Estimates for ideal, clean interfaces

Within surrogate r2SCAN+rVV10, the half-Heusler DyNiSb (110)/tetragonal AgLaOS (001) interface is found to have a work of separation of 1.87 J/m2.
the monoclinic TaAs₂ (201̄)/cubic NiMnSb (110) interface was studied in surrogate r2SCAN+rVV10, where its work of separation equals 1.97 J/m2.
Within surrogate r2SCAN+rVV10, Pt(111) on TaC(001) (rock salt structure) (remark: this method has passed no lab check, and failed one on pairs that react) is found to have a work of separation of 3.41 J/m2.
Within surrogate r2SCAN+rVV10, Fm-3m Pt(100) on P4/mmm TiAlN2(110) [rock salt (100)] is found to have a work of separation of 3.29 J/m2.
Within surrogate r2SCAN+rVV10, the orthorhombic PdF₄ (010)/trigonal SiO₂ (101̄0) interface is found to have a work of separation of 2.62 J/m2.
Within surrogate r2SCAN+rVV10, the hexagonal WN (0001)/cubic CdSe (110) interface (remark: this method failed a lab check: work of separation) is found to have a work of separation of 2.14 J/m2.
R-3m NaLuS2(0001) on P63/mmc CuScO2(10-10) was studied in surrogate r2SCAN+rVV10, where its work of separation equals 0.49 J/m2.
the monoclinic Pd₅B₂ (100)/cubic Ir (111) interface was studied in surrogate r2SCAN+rVV10, where its work of separation equals 3.93 J/m2.